Machine-learning estimates, not calculations

Formula, System, Theory, Binding energy (positive if they attract) (Fermi level at the host's own trapped hole's level) [eV]
monoclinic HfO2, nearest-neighbour pair of one Co atom in an interstitial position and C on the O sublattice, estimated HSE06, -3.38